Machine-learning estimates, not calculations

When Zr2Ni (101) deposited on Hf (10-10) is calculated with surrogate r2SCAN+rVV10, the work per unit area to separate the interface into two free surfaces is 3.76 J m⁻².
We ran surrogate r2SCAN+rVV10 on Zr (0001) on β-NaFeO2-structured LiGaO2 (100) (remark: this method failed a lab check: a work of adhesion's change between two substrates) and found that its reversible work per unit area to separate the interface into two free surfaces is 2.76 J m⁻².
When Al (001) on orthorhombic perovskite-structured SrSnO3 (001) is calculated with surrogate r2SCAN+rVV10 (remark: this method failed a lab check: a work of adhesion's change between two substrates), the reversible work per unit area to separate the interface into two free surfaces is 2.47 J m⁻².
We ran surrogate r2SCAN+rVV10 on P42/mnm IrO2(110) on Fm-3m CsF(100) (remark: this method failed a lab check: work of separation) and found that its work per unit area to separate the interface into two free surfaces is 0.8 J m⁻².
We ran surrogate r2SCAN+rVV10 on SrMg (110) deposited on TiO2 (110) [P42/mnm] (remark: this method failed a lab check: work of separation) and found that its work per unit area to separate the interface into two free surfaces is 1.97 J m⁻².
We ran surrogate r2SCAN+rVV10 on Ga (010) on rock salt-structured VC (110) (remark: this method has passed no lab check, and failed one on pairs that react) and found that its reversible work per unit area to separate the interface into two free surfaces is 2.97 J m⁻².
We ran surrogate r2SCAN+rVV10 on P6/mmm NbAu2(11-20) on Pmmn TaNi3(010) and found that its work per unit area to separate the interface into two free surfaces is 4.25 J m⁻².
We ran surrogate r2SCAN+rVV10 on Ti5Si3 (0001) deposited on YGa2 (0001) and found that its work per unit area to separate the interface into two free surfaces is 3.37 J m⁻².
When InAs (110) deposited on LaSeF (10-10) is calculated with surrogate r2SCAN+rVV10, the work per unit area to separate the interface into two free surfaces is 0.37 J m⁻².
We ran surrogate r2SCAN+rVV10 on WB (001) deposited on CuSe2 (101) and found that its work per unit area to separate the interface into two free surfaces is 1.94 J m⁻².
We ran surrogate r2SCAN+rVV10 on Pt (111) on MnP-structured NiGe (210) (remark: this method has passed no lab check, and failed one on pairs that react) and found that its reversible work per unit area to separate the interface into two free surfaces is 3.38 J m⁻².
We ran surrogate r2SCAN+rVV10 on Fd-3m HfW2(111) on Pnma BeAl2O4(100) (remark: this method failed a lab check: work of separation) and found that its work per unit area to separate the interface into two free surfaces is 3.02 J m⁻².
When Pm-3m RuAl(100) on Fm-3m Au(111) is calculated with surrogate r2SCAN+rVV10, the work per unit area to separate the interface into two free surfaces is 3.37 J m⁻².
When MgF2 (100) deposited on InGaSb2 (112) [zincblende (110)] is calculated with surrogate r2SCAN+rVV10, the work per unit area to separate the interface into two free surfaces is 0.36 J m⁻².
We ran surrogate r2SCAN+rVV10 on Pbam Y4C5(110) on Ibam Ba2ZnSb2(010) (remark: this method failed a lab check: work of separation) and found that its work per unit area to separate the interface into two free surfaces is 0.87 J m⁻².
When TaB2 (0001) deposited on PtTe (0001) is calculated with surrogate r2SCAN+rVV10, the work per unit area to separate the interface into two free surfaces is 2.31 J m⁻².